Estimates for ideal, clean interfaces

Q: What does ML-estimated r2SCAN+rVV10 give for cubic Mo(111) grown on hexagonal WB2(0001)?
A: The work of separation is 4.88 J/m².